Cs2Tl2Se3 in C2/m, Cs vacancy / ML-DFT-HSE06 (remark: further charges may be stable) / transition level above valence band (0/-1): 0.15 eV
ZnAlPSe in R3m, No. 160, phosphorus-site lead / ML-r2SCAN with HSE06 band edges (remark: further charges may be stable) / transition level above valence band (0/-1): 1.27 eV
silver indium sulfide (Ag47InS24) in P2/m, No. 10, indium vacancy / ML-DD-RSH-CAM (remark: further charges may be stable) / transition level above valence band (0/-1): 0.39 eV
Cs3Be4In2HF18 in I4/mcm, Cs vacancy / ML-r2SCAN with HSE06 band edges (remark: further charges may be stable) / transition level above valence band (0/-1): 2.48 eV